Surrogate-model predictions for possibly hypothetical materials (not first-principles results).

Within ML-r2SCAN meta-GGA, amorphous Si0.59P0.22Sr0.19O1.92 (remark: a learned potential made the glass) is found to have a static dielectric constant of 5.64.

Within ML-r2SCAN+rVV10, P4/mmm FeNi(001) on R-3m RbSmS2(10-11) (remark: this method failed a lab check) is found to have a work of separation of 1.01 J/m².